| compound | symmetry | case | functional | remark | result |
|---|---|---|---|---|---|
| TiCdSe2I4O18 | C2/c | Cd vacancy, in the growth that favours it most | ML-r2SCAN with HSE06 band edges | further charges may be stable | E_form (EF at midgap) 1.78 eV |
| orthorhombic Er₂TiO₅ | Pnma | Zr_Er defect, Δμ at the growth limit of lowest defect ΔHf | ML-r2SCAN with HSE06 band edges | further charges may be stable | E_form (EF at midgap) -1.16 eV |
| orthorhombic Y₅Al₆Mo₆N₂₃ | Pbam | Moᵢ defect, Δμ at the growth limit of lowest defect ΔHf | ML-r2SCAN with HSE06 band edges | further charges may be stable | E_form (EF at midgap) 2.89 eV |
| rhombohedral ordered MgBr₀.₅Cl₁.₅ | R3̄m | Mn_Mg defect, Δμ at the growth limit of lowest defect ΔHf | ML-r2SCAN+rVV10 with HSE06 band edges | further charges may be stable | E_form (EF at midgap) -0.04 eV |
| monoclinic V₂O₃(SeO₃)₂ | P2₁/c | H_O defect, Δμ at the growth limit of lowest defect ΔHf | ML-r2SCAN+rVV10 with HSE06 band edges | further charges may be stable | E_form (EF at midgap) 0.23 eV |
| ZrGeO4 | I41/amd | O vacancy, in the growth that favours it most | ML-r2SCAN with HSE06 band edges | further charges may be stable | E_form (EF at midgap) 1.12 eV |
| MgGeAsP | Cc | Se on P's site, in the growth that favours it most | ML-r2SCAN with HSE06 band edges | further charges may be stable | E_form (EF at midgap) 1.47 eV |
| triclinic ordered GeSe₀.₂₅S₀.₇₅ | P1̄ | Ga_Ge defect, Δμ at the growth limit of lowest defect ΔHf | ML-r2SCAN+rVV10 with HSE06 band edges | further charges may be stable | E_form (EF at midgap) 0.87 eV |
| trigonal ordered CuGa₀.₅Al₀.₅O₂ | P3̄m1 | Mg_Cu defect, Δμ at the growth limit of lowest defect ΔHf | ML-r2SCAN with HSE06 band edges | further charges may be stable | E_form (EF at midgap) 2.88 eV |
| orthorhombic ordered Cd₀.₅Zn₀.₅Te | Pmn2₁ | Zn_Cd defect, Δμ at the growth limit of lowest defect ΔHf | ML-r2SCAN with HSE06 band edges | further charges may be stable | E_form (EF at midgap) -0.01 eV |
| monoclinic Cd₂GaBN₂O₂ | P2₁/c | Brᵢ defect, Δμ at the growth limit of lowest defect ΔHf | ML-r2SCAN with HSE06 band edges | further charges may be stable | E_form (EF at midgap) 4.45 eV |
| cubic ordered Mg₀.₇₅Zn₀.₂₅O | Pm3̄m | Li_Zn defect, Δμ at the growth limit of lowest defect ΔHf | ML-r2SCAN with HSE06 band edges | further charges may be stable | E_form (EF at midgap) -1.00 eV |
| monoclinic Sr₂ScClF₆ | Cc | Hᵢ defect, Δμ at the growth limit of lowest defect ΔHf | ML-r2SCAN with HSE06 band edges | further charges may be stable | E_form (EF at midgap) 1.50 eV |
| tetragonal Ba₈CaZn₇As₈F₈ | I4̄m2 | F_Zn defect, Δμ at the growth limit of lowest defect ΔHf | ML-r2SCAN with HSE06 band edges | further charges may be stable | E_form (EF at midgap) 1.04 eV |
| Sb8Se3S9 | P-1 | Mn on Sb's site, in the growth that favours it most | ML-r2SCAN+rVV10 with HSE06 band edges | further charges may be stable | E_form (EF at midgap) 0.49 eV |
| cubic Lu₃YO₆ | Ia3̄ | Oᵢ defect, Δμ at the growth limit of lowest defect ΔHf | ML-r2SCAN with HSE06 band edges | further charges may be stable | E_form (EF at midgap) 0.48 eV |
| cubic La₃Sb₅O₁₂ | I4̄3m | vanadium dopant on an antimony site | an ML model of the study of a defect (r2SCAN, against HSE06's band edges) | further charges may be stable | ΔEf of the defect at midgap under optimal growth conditions for its formation 1.88 eV |
| trigonal CaGaGeAs₂ | P3̄ | Va_Ga defect, Δμ at the growth limit of lowest defect ΔHf | ML-r2SCAN+rVV10 with HSE06 band edges | further charges may be stable | E_form (EF at midgap) 1.14 eV |
| orthorhombic BeSn₂O₅ | Cmcm | Snᵢ defect, Δμ at the growth limit of lowest defect ΔHf | ML-r2SCAN with HSE06 band edges | further charges may be stable | E_form (EF at midgap) -0.81 eV |
| BaAuSF | Cmme | La on Ba's site, in the growth that favours it most | ML-r2SCAN with HSE06 band edges | further charges may be stable | E_form (EF at midgap) 1.12 eV |
| GeP2 | Pbam | Si on P's site, in the growth that favours it most | ML-r2SCAN+rVV10 with HSE06 band edges | further charges may be stable | E_form (EF at midgap) 1.33 eV |
| tetragonal MgIn₂SnAs₄ | I4̄2m | Ge_As defect | an ML model of the study of a defect (r2SCAN+rVV10, against HSE06's band edges) | further charges may be stable | ΔEf of the defect at midgap under optimal growth conditions for its formation 1.30 eV |
| monoclinic KSi₈As₃ | C2/m | Va_K defect, Δμ at the growth limit of lowest defect ΔHf | ML-r2SCAN with HSE06 band edges | further charges may be stable | E_form (EF at midgap) 0.60 eV |
| trigonal KMg₄SbTe₃ | P3̄m1 | Va_Mg defect | an ML model of the study of a defect (r2SCAN+rVV10, against HSE06's band edges, with one trapped carrier's self-interaction removed) | further charges may be stable | ΔEf of the defect at midgap under optimal growth conditions for its formation 1.25 eV |